Machine-learning estimates, not calculations

ML-predicted r²SCAN predicts that Mn(i) migration in rutile stannic oxide (charge state 0) has a migration barrier of 0.37 eV.